Estimated by a model fitted to DFT

crystal & case & theory & binding energy of the complex for Fermi energy at mid-gap (positive if bound) [eV] \\
\hline
cubic diamond (carbon) & Cr–F complex ($\mathrm{Cr_{i}}$–$\mathrm{F_{i}}$) & estimated HSE06 & 2.03 \\